formula	theory	remark	result
NdScO3(001) [Pnma] on top of GeTe(11-20) [R3m]	ML-r2SCAN+rVV10 with HSE06 band edges	4f levels left out	hole barrier from NdScO3 into GeTe -3.28 eV
Zr5Si3(0001) [P6_3/mcm]/Y2SiO5(10-1) [C2/c] Schottky contact	ML-r2SCAN+rVV10 with HSE06 band edges	this method failed a lab check	φBn 1.51 eV